{"formula": "cubic calcium fluoride", "sg": "Fm-3m", "case": "chlorine-on-fluorine substitution (Cl_F), in the growth that favours it most", "xc": "ML-r²SCAN with HSE06 band edges", "remark": "further charges may be stable", "formation energy at the VBM for charge state 0 [eV]": 1.4}
{"formula": "cubic Na3SbO3", "sg": "I-43m", "case": "tellurium-on-antimony substitution (Te_Sb), in the growth that favours it most", "xc": "ML-r²SCAN with HSE06 band edges", "remark": "further charges may be stable", "formation energy at the VBM for charge state 0 [eV]": 2.6}
{"formula": "orthorhombic IrAsS", "sg": "Pmn2_1", "case": "sulfur-on-iridium antisite (S_Ir), in the growth that favours it most", "xc": "ML-r²SCAN+rVV10 with HSE06 band edges", "remark": "further charges may be stable", "formation energy at the VBM for charge state 0 [eV]": 2.7}
{"formula": "monoclinic Cu2CdGeTe2S2", "sg": "C2", "case": "iron-on-cadmium substitution (Fe_Cd), in the growth that favours it most", "xc": "ML-r²SCAN with HSE06 band edges", "remark": "further charges may be stable", "formation energy at the VBM for charge state 0 [eV]": 0.2}
{"formula": "monoclinic yttrium borate", "sg": "P2_1/m", "case": "nitrogen-on-oxygen substitution (N_O), in the growth that favours it most", "xc": "ML-r²SCAN with HSE06 band edges", "remark": "further charges may be stable", "formation energy at the VBM for charge state 0 [eV]": 2.4}
{"formula": "orthorhombic BaZr4O9", "sg": "Pmmn", "case": "carbon-on-oxygen substitution (C_O), in the growth that favours it most", "xc": "ML-r²SCAN with HSE06 band edges", "remark": "further charges may be stable", "formation energy at the VBM for charge state 0 [eV]": 3.9}
{"formula": "tetragonal ordered Sr0.8Ca0.2O", "sg": "I4/m", "case": "lanthanum-on-strontium substitution (La_Sr), in the growth that favours it most", "xc": "ML-r²SCAN with HSE06 band edges", "remark": "further charges may be stable", "formation energy at the VBM for charge state 0 [eV]": 0.7}
{"formula": "SrAsF7", "sg": "Pa-3", "case": "Hf on As's site, in the growth that favours it most", "xc": "ML-r²SCAN with HSE06 band edges", "remark": "further charges may be stable", "formation energy at the VBM for charge state 0 [eV]": 1.9}
{"formula": "monoclinic Cu2Ga2Te3Se", "sg": "C2", "case": "selenium-site vacancy (V_Se), in the growth that favours it most", "xc": "ML-r²SCAN+rVV10 with HSE06 band edges", "remark": "further charges may be stable", "formation energy at the VBM for charge state 0 [eV]": 2.1}
{"formula": "tetragonal MgAs2", "sg": "I4_122", "case": "oxygen-on-arsenic substitution (O_As), in the growth that favours it most", "xc": "ML-r²SCAN with HSE06 band edges", "remark": "further charges may be stable", "formation energy at the VBM for charge state 0 [eV]": 3.7}
{"formula": "monoclinic CaAlSiO4F", "sg": "C2/c", "case": "praseodymium-on-calcium substitution (Pr_Ca), in the growth that favours it most", "xc": "ML-r²SCAN with HSE06 band edges", "remark": "further charges may be stable", "formation energy at the VBM for charge state 0 [eV]": 2.3}
{"formula": "tetragonal ordered Mg0.5Zn0.5Se", "sg": "P-4m2", "case": "aluminum-on-zinc substitution (Al_Zn), in the growth that favours it most", "xc": "ML-r²SCAN+rVV10 with HSE06 band edges", "remark": "further charges may be stable", "formation energy at the VBM for charge state 0 [eV]": 1.0}
{"formula": "cubic zinc germanate", "sg": "Fd-3m", "case": "germanium-on-zinc antisite (Ge_Zn), in the growth that favours it most", "xc": "ML-r²SCAN with HSE06 band edges", "remark": "further charges may be stable", "formation energy at the VBM for charge state 0 [eV]": 1.9}
{"formula": "AgZn2GaSe4", "sg": "I-42m", "case": "Ag on Zn's site, in the growth that favours it most", "xc": "ML-r²SCAN+rVV10 with HSE06 band edges", "remark": "further charges may be stable", "formation energy at the VBM for charge state 0 [eV]": 0.7}
{"formula": "tetragonal Cs3Zn2AgF10", "sg": "P-42c, No. 112", "case": "Zn-on-Cs antisite, in the growth that favours it most", "xc": "ML-r²SCAN with HSE06 band edges", "remark": "further charges may be stable", "formation energy at the VBM for charge state 0 [eV]": 2.0}
{"formula": "monoclinic Ca2NbN3", "sg": "C2/m", "case": "hydrogen in an interstitial position (H_i), in the growth that favours it most", "xc": "ML-r²SCAN with HSE06 band edges", "remark": "further charges may be stable", "formation energy at the VBM for charge state 0 [eV]": 1.2}